Estimated by a model fitted to DFT

film of I4/mmm In(101) on F-43m TiNiSn(110) | estimated r2SCAN+rVV10 (remark: this method failed a lab check: work of separation) | interface separation energy 2.02 J/m²
film of Pnma Ni2Ge(100) on P6/mmm Li3N(10-10) | estimated r2SCAN+rVV10 (remark: this method failed a lab check: work of separation) | interface separation energy 1.71 J/m²